Approximate values from a learned model

ML-r2SCAN meta-GGA run on TaCoCr4 in F-43m finished: interband ε2 (1 eV) = 49
ML-r2SCAN meta-GGA run on Mg3 Ti1 Y4 in R-3m, no. 166 finished: permittivity at 633 nm (ε1) = -2
ML-r²SCAN with spin–orbit coupling run on F6 Na1 Nb1 in C2/m, no. 12 finished: valence spin splitting = 0.0 meV
ML-r2SCAN meta-GGA run on Au1 Mn1 Ru1 W1 in Pmmm, no. 47 finished: least unscreened plasma energy over polarisations = 3.3 eV
ML-r2SCAN meta-GGA run on Ho2Hf2O7 pyrochlore finished: electron polaron mass = 1.0 m_e
ML-r²SCAN shifted to the HSE06 gap run on Ag3 In1 S4 Se1 Si1 in Cmc21, no. 36 finished: birefringence at 589 nm = 0.13
ML-r2SCAN meta-GGA run on Ba1 Nb1 Si3 in P63/mmc, no. 194 finished: least unscreened plasma energy over polarisations = 2.6 eV
ML-r2SCAN meta-GGA run on Ag5 Co2 Pt1 Sr6 in I4/mcm, no. 140 finished: spin polarisation at Fermi level = -5 %